Surrogate-model predictions

Crystal; Symmetry; Case; Theory; Remark; Result
anatase (TiO₂); -; Y-on-Ti substitution complexed with a Si-on-Ti substitution; estimated DFT-HSE06; shallow levels aren't counted; (0/−) defect level above the top of the valence band 1.11 eV
GaN; -; O interstitial complexed with a Mg-on-Ga substitution; surrogate DFT-HSE06; shallow levels aren't counted; (−/3−) defect level above the top of the valence band 3.13 eV
monoclinic HfO₂; -; Ni interstitial complexed with a Li interstitial; estimated DFT-HSE06; shallow levels aren't counted; (4+/3+) defect level above the top of the valence band 0.76 eV
tetragonal SrTiO₃; -; Y-on-Ti substitution complexed with a Te-on-O substitution; ML-DFT-HSE06; -; pairing energy (positive if bound) for (Te_O–Y_Ti)• from Te_O•• + Y_Ti′ 0.15 eV
InGaZnO₄; P2/m, #10; W-on-Zn substitution complexed with a Li-on-Ga substitution, ordered alloy; ML-DFT-HSE06; -; pairing energy (positive if bound) for (Li_Ga–W_Zn)•• from Li_Ga′′ + W_Zn•••• 2.84 eV
MgO; -; Na-on-Mg substitution complexed with a Be-on-Mg substitution; ML-predicted DFT-HSE06; shallow levels aren't counted; (+/0) defect level above the top of the valence band 0.13 eV
alpha-quartz SiO₂; P3₂21, #154; K interstitial complexed with a Zn-on-Si substitution; estimated DFT-HSE06; shallow levels aren't counted; (+/0) defect level above the top of the valence band 1.08 eV
rutile GeO2; P42/mnm; Si on O's site next to interstitial Fe; surrogate DFT-HSE06; shallow levels aren't counted; (8+/6+) defect level above the top of the valence band 0.53 eV
GaAs; -; v_As-mediated P_As diffusion, 3+ charge state; ML-estimated DFT-HSE06; -; migration barrier 2.04 eV
beta-Si₃N₄; -; Na interstitial complexed with a Ge-on-Si substitution; surrogate DFT-HSE06; -; pairing energy (positive if bound) for (Ge_Si–Naᵢ)• from Ge_Si× + Naᵢ• 0.1 eV
A-type La₂O₃; -; N-on-O substitution complexed with a Ga-on-La substitution; estimated DFT-HSE06; shallow levels aren't counted; (2+/−) defect level above the top of the valence band 2.27 eV
hexagonal BN; -; Br-on-N substitution complexed with an Al-on-B substitution; surrogate DFT-HSE06; -; pairing energy (positive if bound) for (Al_B–Br_N)× from Al_B× + Br_N× 1.68 eV
Ag; -; vacancy-mediated vanadium diffusion on the Ag sublattice; estimated DFT-r2SCAN; -; migration barrier 0.56 eV
GaP; -; migration of the W interstitial, 2+ charge state; ML-predicted DFT-r2SCAN; -; migration barrier 1.27 eV
cuprite Cu₂O; Pn3̄m, #224; migration of the Sb interstitial, 5+ charge state; surrogate DFT-HSE06; -; migration barrier 1.5 eV
alpha-Al2O3; R-3c; Ta on Al's site next to interstitial Li; estimated DFT-HSE06; -; pairing energy (positive if bound) for neutral defects 1.9 eV
CdTe; -; v_Cd-mediated B_Cd diffusion, 1- charge state; ML-DFT-r2SCAN; -; migration barrier 2 eV
m-ZrO₂; -; Zn-on-Zr substitution complexed with a Be-on-Zr substitution; estimated DFT-HSE06; -; pairing energy (positive if bound) for (Be_Zr–Zn_Zr)′ from Be_Zr× + Zn_Zr′ 1.37 eV
HfZrO₄; Pc, #7; Ta-on-Zr substitution complexed with an Al-on-Hf substitution, ordered alloy; surrogate DFT-HSE06; -; pairing energy (positive if bound) for Fermi level at the host's own trapped hole's level 0.08 eV
garnet Y₃Al₅O₁₂; Ia3̄d, #230; v_O-mediated C_O diffusion, 2- charge state; ML-predicted DFT-r2SCAN; -; migration barrier 3.49 eV
4H-SiC; P63mc; C on Si's site next to W on C's site; ML-predicted DFT-HSE06; -; pairing energy (positive if bound) for (C_Si–W_C)× from C_Si× + W_C× 2.22 eV
rutile SnO2; P42/mnm; N on O's site next to Ni on Sn's site; ML-estimated DFT-HSE06; -; pairing energy (positive if bound) for p-type limit, E_F = E_v 2.32 eV
zircon-type ZrSiO₄; I4₁/amd, #141; migration of the Ta interstitial, 3+ charge state; estimated DFT-r2SCAN; -; migration barrier 0.53 eV
β-Ga₂O₃; C2/m, #12; Be-on-Ga substitution complexed with an As-on-O substitution; ML-estimated DFT-HSE06; shallow levels aren't counted; (−/2−) defect level above the top of the valence band 3.4 eV
wurtzite AlN; P63mc; Fe on Al's site next to Ti on Al's site; ML-predicted DFT-HSE06; -; pairing energy (positive if bound) for E_F = E_v + E_g/2 0.25 eV
fluorite CaF₂; -; Zr-on-Ca substitution complexed with a Cl-on-F substitution; ML-DFT-HSE06; -; pairing energy (positive if bound) for neutral defects 0.69 eV
alpha-SnO; P4/nmm, #129; Sc-on-Sn substitution complexed with a Ga-on-O substitution; estimated DFT-HSE06; shallow levels aren't counted; (2+/0) defect level above the top of the valence band 0.6 eV
AlAs; -; migration of the Ca interstitial, 2+ charge state; estimated DFT-HSE06; -; migration barrier 1.58 eV
rhombohedral LaAlO3; R-3c; Se on O's site next to a vacancy of La; ML-estimated DFT-HSE06; shallow levels aren't counted; (+/−) defect level below the bottom of the conduction band 3.69 eV
zinc-blende ZnS; -; Li interstitial complexed with a Ta-on-Zn substitution; estimated DFT-HSE06; -; pairing energy (positive if bound) for p-type limit, E_F = E_v -0.34 eV
ZnSe; -; migration of the Pd interstitial, 2+ charge state; surrogate DFT-r2SCAN; -; migration barrier 0.58 eV
sinoite (Si₂N₂O); -; P-on-O substitution complexed with a Cl-on-O substitution; estimated DFT-HSE06; -; pairing energy (positive if bound) for n-type limit, E_F = E_c -0.14 eV